Surrogate-model predictions for possibly hypothetical materials (not simulated directly)

[ML-r²SCAN+rVV10 with HSE06 band edges] I4/mmm Y2BiO2(001) on I222 Ag2BaSnSe4(010) (remark: this method failed a lab check): electron Schottky barrier = 0.55 eV
[ML-r²SCAN with HSE06 band edges] CaAg/Si(111) contact (remark: this method failed a lab check): electron Schottky barrier = 0.43 eV